Please note that all values here are machine-learned estimates of the indicated method's results, not actual calculations or measurements. Some random noise has been added.

ML-estimated HSE06 neutral complex binding energy for the Ta_i defect and a single N vacancy side by side in cubic BN: about 7.77 eV.
Next is a pair of adjacent defects in Si (Fd-3m) comprising O at an interstitial site and an interstitial S atom, where ML-estimated HSE06 puts the defect-pair binding energy (all species neutral, positive for attraction) at 0.93 eV.
ML-estimated HSE06 puts the interstitial trapping energy for the complex formed when a single N interstitial joins a vacancy decorated with one Se on adjacent substitutional sites in germanium (remark: all defects neutral) at 3.2 eV.
Using ML-estimated HSE06, we find that the pair binding energy (energy of the isolated neutral defects minus that of the neutral pair) for a pair of adjacent defects in SiGe, ordered as zinc blende (the real alloy is random) comprising Cr on the Ge sublattice and a single Ni interstitial is about 1.45 eV.
ML-estimated r2SCAN dopant segregation energy for an interface between Na (bcc) and SiGe(001) containing the Ga_Si substitutional defect (remark: an idealized interface): -0.38 eV.
Within the ML-estimated r2SCAN approximation, the segregation energy for B occupying one Ge site in the interfacial region of CuSe2 (relaxed from COD 4105298)/Ge(111) (remark: an idealized interface) takes the value about -0.7 eV.
[ML-estimated r2SCAN] The film-substrate work of separation (including relaxation, with the impurity remaining on the surface where it is more stable) for Ag(001) deposited over O at an areal density of 2.3 nm^-2 on SrMoO3(110) (cubic perovskite structure) (remark: not checked against measurements) is 0.37 J/m².
We consider the interface between Sn(100) and TaN(001) (rock salt structure) containing 8.3e14 B atoms per square centimetre (remark: this method has passed no lab check, and failed one on pairs that react), for which the ML-estimated r2SCAN+rVV10 work of separation (relaxed, with the impurity staying on whichever surface gives the lower energy) is 1.8 J/m2.
The ML-estimated r2SCAN value of the work of adhesion (energy per area to part the interface into relaxed surfaces, leaving the impurity where the energy is lower) for Fe(110) in contact with β-NaFeO2-type MgSiN2(100) across an interface containing 4.7 C atoms per square nanometre (remark: not checked against measurements) is 2.0 J/m².
Density functional theory with ML-estimated HSE06 puts the full dissociation energy (cost of separating the cluster into a vacancy and individual dopants, all neutral) for a monovacancy with one Mg and one Sb substituted in its first shell in Ge (Fd-3m) at 3.53 eV.
